Surrogate-model predictions

4H-SiC [P63mc], nearest-neighbour pair of the Cr interstitial and one C atom in an interstitial position by estimated HSE06 => equilibrium binding energy at the valence band's top -0.31 eV
monoclinic HfO2, Ag on Hf's site next to interstitial Co by ML-HSE06 => charge-neutral pair binding energy 6.72 eV
wurtzite AlN, Zr occupying one Al site directly beside substitutional Cl on the N site by estimated HSE06 => binding energy for E_F pinned at the conduction band's bottom 1.28 eV
beta-Ga2O3 [C2/m], Mo_Ga-V_O pair by ML-estimated HSE06 => complex binding energy for total charge +3 -0.64 eV
C [Fd-3m], complex of an interstitial F atom and a single As atom replacing C at nearest-neighbour separation by ML-predicted HSE06 => binding energy with the Fermi level at the valence band's top 0.89 eV
α-quartz SiO2, As_Si-Zn_Si complex by estimated HSE06 => neutral binding energy 4.25 eV
Hf0.5Zr0.5O2 in hafnia's polar orthorhombic form, with Hf and Zr in alternate (001) planes, Re in place of one Hf atom next to interstitial Co by ML-predicted HSE06 => stabilization energy of the pair in Re_Hf(0) + Co_i(0) → Re_Hf–Co_i(0) 0.65 eV
wurtzite ZnO [P63mc], As_O substitution next to substitutional Zr on the Zn sublattice by ML-HSE06 => binding energy (positive if they attract) (Fermi level at the valence band's top) -1.04 eV
zinc-blende GaAs, Li_Ga substitutional defect in the first coordination shell of the O interstitial by ML-estimated HSE06 => neutral-state association energy 0.86 eV
α-Al2O3, nearest-neighbor pair of a Lu atom occupying an Al site and C substituting for O by ML-estimated HSE06 => stabilization energy of the pair in C_O(-1) + Lu_Al(0) → C_O–Lu_Al(-1) 0.07 eV
bixbyite In2O3 [Ia-3], first-neighbour pair formed by Zr substituting for In and a single In atom replacing O by ML-estimated HSE06 => binding energy at E_F = mid-gap -0.94 eV
MgO [Fm-3m], interstitial C next to interstitial H by ML-estimated HSE06 => energy gain upon C_i(0) + H_i(-1) → C_i–H_i(-1) 2.6 eV
crystalline InGaZnO4, with Ga and Zn ordered in rows, W on In's site next to interstitial N by surrogate HSE06 => pair binding energy at total charge +4 -0.6 eV
diamond cubic Si [Fd-3m], barium at a silicon site next to an iron atom at an interstitial site by ML-estimated HSE06 => binding energy (positive if they attract) (Ba_Si(0) + Fe_i(+1) → Ba_Si–Fe_i(+1)) 0.97 eV
monoclinic ZrO2, Zr_O-Li_i pair by ML-predicted HSE06 => binding energy (positive if they attract) (Fermi level at the host's own trapped hole's level) -0.59 eV
rutile SnO2 [P42/mnm], Cl atom occupying an O site paired with an extra, interstitial Be atom by surrogate HSE06 => binding energy when E_F lies at the conduction band's bottom -0.41 eV